Estimates for ideal, clean interfaces

formula; method; remark; work of separation [J/m^2]
CuPd(110) on Ta2B(101) (CuAl2 structure); estimated r2SCAN+rVV10; this method has passed no lab check, and failed one on pairs that react; 4.56
P4/mbm V₃B₂(100)/P4₂/mnm MoO₂(101) interface; estimated r2SCAN+rVV10; -; 3.66
P63/mmc Hf(10-11) on R-3c InBO3(10-14); estimated r2SCAN+rVV10; this method failed a lab check: work of separation; 3.22
Pm-3m LaMg(111)/P3₁21 AlPO₄(0001) interface; estimated r2SCAN+rVV10; this method failed a lab check: work of separation; 2.31